AgGaP₂S₆ (C2, #5), (001) surface, from the bulk band edges; ML-HSE06; ionization potential: 6.25 eV
cesium hafnium bromide (Cs₂HfBr₆) (Fm3̄m, #225), (111) surface, from the bulk band edges; ML-r2SCAN+rVV10; ionization potential: 6.54 eV
CrO2(OH)2 (Cmce), (110) surface, from the bulk band edges; ML-HSE06; ionization potential: 9.11 eV
MgGe₂O₂(SbO₄)₂ (P2₁/c, #14), (100) surface, from the bulk band edges; ML-HSE06; ionization potential: 9.37 eV
CuFeGaS3 (Cm), (121) surface, from the bulk band edges; ML-HSE06; ionization potential: 6.09 eV
pseudobrookite-type Sc₂TiO₅, (100) surface, from the bulk band edges; ML-r2SCAN; ionization potential: 6.38 eV
InGaMnF₆ (P312, #149), (112̄0) surface, from the bulk band edges; ML-HSE06; ionization potential: 6.69 eV
HgCdSeO (R3m, #160), (112̄0) surface, from the bulk band edges; ML-HSE06; ionization potential: 5.71 eV
Rb₄Ca₃H₁₀ (I4/mmm, #139), (101) surface, from the bulk band edges; ML-r2SCAN; ionization potential: 4.22 eV
Sr3SnO4 (I4/mmm), (100) surface, from the bulk band edges; ML-HSE06; ionization potential: 3.01 eV
lithium scandate (LiScO₂) (R3̄m, #166), (011̄2) surface, from the bulk band edges; ML-HSE06; ionization potential: 6.71 eV
MnS2O4 (Fd-3m), (100) surface, from the bulk band edges; ML-r2SCAN+U; ionization potential: 6.34 eV